## SnSb₂TeAs₂O₁₂ in P1̄, no. 2
ML-r²SCAN results
hole effective mass mh*: 2.66 m₀